Estimated by a model fitted to DFT

We ran ML-estimated r2SCAN+rVV10 on tetragonal zirconium silicon selenide (001) on top of hexagonal tungsten mononitride (10-10) and found that its work of interfacial separation is 0.47 J m⁻².

When tetragonal Zr9S2(101) on top of rhombohedral zinc hexafluorostannate (01-12) is calculated with ML-estimated r2SCAN+rVV10 (remark: this method failed a lab check: work of separation), the work of interfacial separation is 3.25 J m⁻².

We ran ML-estimated r2SCAN+rVV10 on Fm-3m Au(111) on C2/c Nb2O5(100) (remark: this method failed a lab check: work of separation) and found that its work of interfacial separation is 0.55 J m⁻².

We ran ML-estimated r2SCAN+rVV10 on cubic carbon(100) on top of orthorhombic cadmium diphosphide (010) and found that its work of interfacial separation is 2.39 J m⁻².

We ran ML-estimated r2SCAN+rVV10 on tetragonal Hf2Ge(112) on top of fcc copper(110) and found that its work of interfacial separation is 3.79 J m⁻².

We ran ML-estimated r2SCAN+rVV10 on tetragonal cadmium tin arsenide (100) on top of cubic zinc telluride (100) and found that its work of interfacial separation is 0.64 J m⁻².

When P63mc PbI2(0001) [4H polytype] on Fm-3m Na2S(111) is calculated with ML-estimated r2SCAN+rVV10, the work of interfacial separation is 0.24 J m⁻².

When CrB-type tantalum monoboride (111) on top of trigonal MgO2H2(0001) is calculated with ML-estimated r2SCAN+rVV10 (remark: this method failed a lab check: work of separation), the work of interfacial separation is 0.67 J m⁻².

When hexagonal molybdenum monocarbide (10-10) on top of cubic LaRu2(111) is calculated with ML-estimated r2SCAN+rVV10, the work of interfacial separation is 3.7 J m⁻².

We ran ML-estimated r2SCAN+rVV10 on hexagonal tungsten carbide (11-20) on top of orthorhombic neodymium orthoborate (100) (remark: this method failed a lab check: work of separation) and found that its work of interfacial separation is 1.91 J m⁻².

When cubic YZn(111) on top of orthorhombic Ti3B4(001) is calculated with ML-estimated r2SCAN+rVV10, the work of interfacial separation is 2.55 J m⁻².

We ran ML-estimated r2SCAN+rVV10 on P63/mmc Dy(0001) on Fd-3m LiGa(100) and found that its work of interfacial separation is 2.14 J m⁻².